Estimates, from a fitted model

For each compound: ML-estimated static dielectric constant ε(0); ML-estimated band gap [eV]
Nd2MnCoSe6, 20.7 0.64
Lu3Ta4TiBiO18, 39.5 3.6
Cs2Ge2O7Zr, 10.8 5.2
Cu2BeGe2O7, 8.3 3.1
Sr2NbRhS6, 20.9 1.0
Li6Ni2O5, 9.7 2.8
Ge0.99Ti0.01O2, 10.0 4.7
NP2HO7 (space group P2_1/c, monoclinic), 4.77 3.9
Fe0.67Nd0.33VO4, 14.8 1.8
Fe1.9Ga0.1O3, 21.5 2.2
NaO6SbTe, 8.9 3.4
CeOS2Sb, 42.9 1.0
Ba6Dy6Nb4O25, 28.0 3.8
SnBrI, 31.0 2.9
Li3B5SO8, 6.2 6.1
GeC (germanium carbide), 10.1 2.6
Lu3FeO6, 14.2 2.9
Ta0.08Ru0.92O2, 18.0 0.61
Eu2FeP2O9F, 11.3 2.7
Be0.25Mg0.75O (space group Fm-3m), 9.8 7.9
Pb3SBr2O5 (space group Cmcm, orthorhombic), 26.2 3.6
BaTi(GeO3)3, 12.3 3.9
Sr2NdNbO6 (space group C2/m, monoclinic), 31.8 3.9
TiCS4, 19.1 1.7